Estimates, from a fitted model

# ML-estimated polycrystalline Poisson's ratio; ML-estimated Vickers hardness H_V [GPa]; ML-estimated formation enthalpy [eV per atom]
Sb<sub>1.09</sub>As<sub>0.91</sub> = 0.24, 1.14, -0.04
Al20 Er1 Mn2 = 0.23, 4.40, -0.18
Sb3 Se4 = 0.28, 0.78, -0.25
Mn3C2 (Pnma) = 0.24, 16.7, -0.11
GaZn2 (P63/mmc) = 0.30, 2.48, -0.05